formula; symmetry; method; C11 [GPa]
AuPt₁₀Pd₂InZr₂; Imm2; ML-DFT-r2SCAN; 314